Machine-learning estimates, not calculations

Within ML-r2SCAN+rVV10, RuAl(110) on Ga2O3(0001) (corundum structure) (remark: this method failed a lab check: a work of adhesion's change between two substrates) is found to have a work of separation of 1.57 J/m².